Estimates, from a fitted model

Columns: ML-estimated point of fusion [kelvin]; ML-estimated formation enthalpy [eV/atom]; ML-estimated thermal conductivity [W/(cm K)]; ML-estimated hardness [gigapascals]; ML-estimated volume per atom V₀ [Å³/atom]
Ba2Sr2Ge3Cd2 | 1279 -0.56 0.0098 2.30 30.7
NiSnPt | 1344 -0.40 0.197 3.73 15.45
Te5Ni | 773 -0.10 0.132 1.41 27.2
Er4CdCo | 1164 -0.28 0.0088 2.95 24.8
SrFeGeO4 | 1605 -2.32 0.0244 5.8 14.16
HgH [I4/mmm] | 353 0.18 0.099 0.71 16.05
AlSc2Ga2 | 1448 -0.66 0.191 4.88 18.68
KDyH4 | 1039 -0.51 0.0353 1.85 14.51
PtBe2 | 1817 -0.57 0.386 9.3 10.27
CaP | 1697 -1.23 0.0399 4.18 24.3
In2GeTe | 767 -0.20 0.0226 2.21 31.5
IBr3 | 340 -0.16 0.0076 0.67 35.4
AgSb(PSe3)2 | 775 -0.19 0.0120 1.28 25.2
GePt2In2 [I4/mmm] | 1139 -0.51 0.231 4.86 18.86
YbTl3 | 1001 -0.31 0.367 0.65 26.4
In2Ni | 1048 -0.20 1.01 3.40 18.86